Q: What does ML-r²SCAN give for Tl3Nb2Ir3Te10 (C2/m, no. 12)?
A: The crystal density is 8.4 g/cc.

Task: estimate the ML-r2SCAN+rVV10 and r2SCAN result for CsCu2NbSe4 (Ama2).
Answer: maximum longitudinal piezoelectric voltage coefficient 75 mV m/N

Task: estimate the ML-r²SCAN result for HfPdGa4 (Cmcm, no. 63).
Answer: unscreened Drude plasma frequency ħω_p 4.0 eV

Task: estimate the ML-r2SCAN+rVV10 shifted to the HSE06 gap result for C10H8BeO11Zn (P2/c, no. 13).
Answer: Δn at 589 nm 0.4

Task: estimate the ML-r²SCAN result for ZrTaGaCoBi2 (P6/mmm).
Answer: saturation magnetic polarisation J_s 0.01 T

Q: What does ML-r²SCAN give for LaGeSe4 (P21/m, no. 11)?
A: The ρλ product along the least favorable axis is 387 ×10⁻¹⁶ Ω m².

Task: estimate the ML-r²SCAN result for Mn2Co21B6 (Fm-3m).
Answer: spin polarisation at the Fermi level -51 %

Q: What does ML-r2SCAN+rVV10 give for BaRaZrSe2S2 (P21/m, no. 11)?
A: The effective hole mass for density of states calculations is 1.4 mₑ.

Q: What does ML-r²SCAN give for SrSi(O2)2 (P-1)?
A: The Fröhlich coupling constant α for electrons is 6.

Q: What does ML-r²SCAN give for Ca3ZrO6 (R-3, no. 148) (T/K = 300)?
A: The median v_g of heat-carrying phonons is 3.3 km/s.

Q: What does ML-r2SCAN+rVV10 with HSE06 band edges give for the BaMoO4(112)/BeSe(110) heterojunction?
A: The conduction band discontinuity ΔE_c (positive if higher in BaMoO4) is -1.3 eV.

Q: What does ML-r²SCAN give for Pr5Sn2B6 (R-3m, no. 166) (remark: probably metallic, and in good metals electrons carry most of the heat)?
A: The κ_min is 0.8 W/mK.

Q: What does ML-r2SCAN+rVV10 give for amorphous Mo56Bi44 oxide (remark: a learned potential made the glass)?
A: The bond length averaged over all bonds is 2.10 Å.

Task: estimate the ML-r²SCAN result for Li7Y7TmSb15 (P312).
Answer: absorption cross section per unit volume of a small sphere in water from 400 to 700 nm 13 μm²/μm³

Q: What does ML-r²SCAN give for Ca2InGe2 (P4/mbm, no. 127)?
A: The longitudinal speed of sound is 4.6 km/s.

Q: What does ML-r2SCAN+rVV10 give for In5Ga2Pb5 (P-4m2, no. 115)?
A: The Fermi-level DOS including spin-orbit effects is 0.46 per eV per atom.

Q: What does ML-r2SCAN+U give for Eu2LiCrO6 (P21/c)?
A: The spin polarization of the current is 100 %.

Task: estimate the ML-PBE0, of the electrons alone, at long wavelengths result for TmZnF5 (C2/c, no. 15).
Answer: index of refraction (n) 1.45

Q: What does ML-r²SCAN give for BiZr5 (P-62m)?
A: The ρλ product along the best axis is 15 ×10⁻¹⁶ Ω m².

Task: estimate the ML-r²SCAN result for MnNb3CoHg2 (P-3, no. 147).
Answer: maximum local magnetic moment 3.5 μB

Task: estimate the ML-r²SCAN result for Y3Ga2Al7 (Cmmm, no. 65).
Answer: absorption cross section per unit volume of a small sphere in water from 700 to 1350 nm 4.2 μm²/μm³

Task: estimate the ML-r²SCAN result for Cu2PmAlO4 (P-3m1).
Answer: Debye temperature θ_D 382 K

Task: estimate the ML-r²SCAN result for Sc2Rh5SbB2 (P4/mbm, no. 127).
Answer: ε″ (interband, 1.5 eV) 19

Task: estimate the ML-r2SCAN+rVV10 result for CaY6Te9 (P-31m, no. 162).
Answer: cohesive energy (E_coh) 4.9 eV atom⁻¹

Q: What does ML-r2SCAN+U give for Hf4Cd3NiF24 (Cm, no. 8) (T/K = 300)?
A: The median mean free path of heat carriers is 10 nm.

Task: estimate the ML-r²SCAN result for Ba3SrSm3Tl5Cu (Amm2, no. 38).
Answer: optical dielectric constant (real part, 633 nm) -2

Q: What does ML-r²SCAN give for Lu4B9Pt4N3 (I-4m2, no. 119)?
A: The second-order elastic constant C66 is 141 GPa.

Task: estimate the ML-r²SCAN result for MgYRh4Sn2 (P-6m2, no. 187).
Answer: ε″ (interband, 0.75 eV) 46

Q: What does ML-r²SCAN give for La2ScSbO7 (Imma, no. 74)?
A: The estimated volume deformation potential of the minimum direct band gap is -5.9 eV.

Task: estimate the ML-r²SCAN result for Ca2MnSn3Rh (Fmm2, no. 42).
Answer: formation enthalpy with spin-orbit coupling -0.5 eV atom⁻¹

Task: estimate the ML-r²SCAN result for Cs3Sc(BO3)2 (P21/c).
Answer: vibrational free energy at 100 K 72 meV/atom

Task: estimate the ML-r2SCAN+rVV10 result for Y6Bi3GeSe2 (C2/m, no. 12).
Answer: SOC-corrected cohesive energy 4.9 eV atom⁻¹